Estimates, from a fitted model

ML-estimated elastic constant C33 [gigapascals]:
ZrNa4O4 100
V2Ni2CrO 330
MgClH 27
NRhO4 68
Cd2Ca 74
In0.6Cd0.4 (I4/mmm) 59
Ag0.94Cs0.06GaSe2 66
ZrSi3 260
Na0.7Li0.3TaO3 (R3c) 270
GaMo5P2 370
Tl3Se3Sb 30
F7HIr2Ni 90
Hf21S8 220
LiNaSeO4 90
Rb3N 21
Sr0.0473Ca0.0158Zr0.063Ga0.874N 300